At the ML-r2SCAN+rVV10 level, lanthanum oxysulfide [Pnnm, #58] shows an incompressibility of 89 GPa.
According to ML-r2SCAN+U, with PBEsol+U's ε∞, Ti6ScSbO16 [C2/m, #12] has an ε_s of 76.
At the ML-DFT (r2SCAN) level, Ca2Ir3As4 [Pmmm] shows an intraband plasma frequency of 2.91 eV.
At the ML-r2SCAN+rVV10 level, HgLa2S4 [C2/m, #12] (evaluated at temperature T = 300 K) shows a monoisotopic lattice thermal conductivity of 1.93 W m⁻¹ K⁻¹.
At the ML-DFT (r2SCAN) level, Ti39S40 [Cm] shows a predicted electronic band gap of 0.00 eV.
According to ML-r2SCAN+rVV10, the (0001) surface of GaNa [P63/mmc, #194] has a specific surface energy of 0.31 J/m^2.
At the ML-r2SCAN+rVV10 level, non-crystalline B0.438C0.229N0.333:H (52 at.% H, 2.322 g/cc) (remark: a learned potential made the glass) shows a modulus of elasticity in tension of 269 GPa.
At the ML-DFT (r2SCAN) level, crystalline W3MoN4 on an amorphous HfO2 substrate (remark: a learned potential made the glass) shows a work of separation W_sep without relaxation of 1.74 J/m^2.
According to ML-r2SCAN+rVV10 with HSE06 band edges, the Si2CN4(100)/GeSb2Te4(0001) heterojunction has a valence band offset ΔE_v (positive if lower in GeSb2Te4) of -2.20 eV.
According to ML-r2SCAN with HSE06 band edges, a Co atom occupying a Mg lattice site (Co_Mg) in double perovskite MgLa2GeO6 (optimal growth conditions for forming the defect) (remark: further charges may be stable) has an E_form (E_F at midgap) of 0.25 eV.
According to ML-hybrid DFT (HSE06), non-crystalline gallium-silicon-tellurium-sulfur (5 at.% Ga, 17 at.% Si, 21 at.% Te and 57 at.% S) (remark: a learned potential made the glass) has a predicted electronic band gap ignoring tail states of 2.17 eV.
At the ML-r2SCAN+U, with HSE06's ε∞ level, WMo2O9 [Aem2, #39] shows an ε_s of 34.7.